formula; symmetry; theory; result
orthorhombic Cu3Ge(100) grown on hexagonal V2AlC(0001); -; ML-r²SCAN+rVV10; Φ(Cu3Ge) − Φ(V2AlC) -0.06 eV
Ca2CrK2O6; P21/c, No. 14; ML-r²SCAN+U; estimated a_V (lowest direct gap) 0.21 eV